Surrogate-model predictions

With ML-estimated r2SCAN+rVV10, we obtain for rhombohedral Al2O3(0001) on trigonal SrZn2As2(0001) a work per unit area to separate the interface into two free surfaces of 0.97 J m⁻².
With ML-estimated r2SCAN+rVV10, we obtain for Pm-3m YZn(110) on Pca21 ZrO2(100) (remark: this method failed a lab check: work of separation) a work per unit area to separate the interface into two free surfaces of 1.69 J m⁻².
With ML-estimated r2SCAN+rVV10, we obtain for fcc Cu(110) on M'-type GdTaO4(11-1) (remark: this method failed a lab check: work of separation) a work per unit area to separate the interface into two free surfaces of 0.94 J m⁻².
Calculations on tetragonal Hf2Ge(101) on hexagonal Cr2AlC(10-10) with ML-estimated r2SCAN+rVV10 yield a work per unit area to separate the interface into two free surfaces of 2.62 J m⁻².
Calculations on P42/nmc Zn3P2(001) on P-4m2 InGaP2(001) [zincblende (100)] with ML-estimated r2SCAN+rVV10 yield a work per unit area to separate the interface into two free surfaces of 1.13 J m⁻².
With ML-estimated r2SCAN+rVV10, we obtain for R-3m La2GeI2(0001) on F-43m InAs(111)A a work per unit area to separate the interface into two free surfaces of 0.22 J m⁻².
With ML-estimated r2SCAN+rVV10, we obtain for cubic HfRu(110) on tetragonal Mo2N(001) a work per unit area to separate the interface into two free surfaces of 3.92 J m⁻².
With ML-estimated r2SCAN+rVV10, we obtain for a Li(110) coating on Ca-terminated CaSnO3(010) (orthorhombic perovskite type) (remark: this method failed a lab check: a work of adhesion's change between two substrates) a reversible work per unit area to separate the interface into two free surfaces of 1.13 J m⁻².
Calculations on Im-3m Li(110) on Pnma LaGaO3(100) with ML-estimated r2SCAN+rVV10 (remark: this method failed a lab check: work of separation) yield a work per unit area to separate the interface into two free surfaces of 1.69 J m⁻².
Calculations on orthorhombic CoB(001) on trigonal MgAl2C2(0001) with ML-estimated r2SCAN+rVV10 (remark: this method failed a lab check: work of separation) yield a work per unit area to separate the interface into two free surfaces of 2.84 J m⁻².
Calculations on hexagonal Ru(10-11) on cubic CsPbCl3(110) with ML-estimated r2SCAN+rVV10 (remark: this method failed a lab check: work of separation) yield a work per unit area to separate the interface into two free surfaces of 1.08 J m⁻².
With ML-estimated r2SCAN+rVV10, we obtain for tetragonal Ti5Se4(110) on rhombohedral NaLuS2(10-14) (remark: this method failed a lab check: work of separation) a work per unit area to separate the interface into two free surfaces of 0.52 J m⁻².
Calculations on hexagonal Zr(0001) on hexagonal PtSn(10-11) with ML-estimated r2SCAN+rVV10 yield a work per unit area to separate the interface into two free surfaces of 3.75 J m⁻².
With ML-estimated r2SCAN+rVV10, we obtain for C2/m NbSb2(10-1) on Pnnm FeSe2(001) (remark: this method failed a lab check: work of separation) a work per unit area to separate the interface into two free surfaces of 0.96 J m⁻².
Calculations on cubic MgSe2(100) on tetragonal InGaSb2(100) [zincblende (110)] with ML-estimated r2SCAN+rVV10 yield a work per unit area to separate the interface into two free surfaces of 0.43 J m⁻².
With ML-estimated r2SCAN+rVV10, we obtain for Fd-3m YRh2(110) on R-3m Bi4Se3(0001) a work per unit area to separate the interface into two free surfaces of 1.99 J m⁻².
Calculations on tetragonal FePd(101) on hexagonal NbSi2(10-10) with ML-estimated r2SCAN+rVV10 yield a work per unit area to separate the interface into two free surfaces of 3.66 J m⁻².
With ML-estimated r2SCAN+rVV10, we obtain for full-Heusler Co2FeAl(110) on orthorhombic CuTe(001) a work per unit area to separate the interface into two free surfaces of 1.25 J m⁻².
Calculations on hexagonal Zr(10-11) on orthorhombic WP2(111) with ML-estimated r2SCAN+rVV10 yield a work per unit area to separate the interface into two free surfaces of 4.29 J m⁻².
With ML-estimated r2SCAN+rVV10, we obtain for F-43m AlAs(110) on R-3m NaErS2(0001) a work per unit area to separate the interface into two free surfaces of 0.24 J m⁻².
With ML-estimated r2SCAN+rVV10, we obtain for Pm-3m CuAu3(110) on C2/m Ga2O3(100) (remark: this method failed a lab check: work of separation) a work per unit area to separate the interface into two free surfaces of 0.91 J m⁻².
Calculations on MgCu2-type ZrW2(100) on orthorhombic Y4C5(010) with ML-estimated r2SCAN+rVV10 yield a work per unit area to separate the interface into two free surfaces of 3.68 J m⁻².
With ML-estimated r2SCAN+rVV10, we obtain for rhombohedral Fe2O3(01-12) on orthorhombic TlF(100) a work per unit area to separate the interface into two free surfaces of 0.48 J m⁻².
With ML-estimated r2SCAN+rVV10, we obtain for orthorhombic Ag3PS4(100) on tetragonal Ba2ZrO4(001) a work per unit area to separate the interface into two free surfaces of 0.81 J m⁻².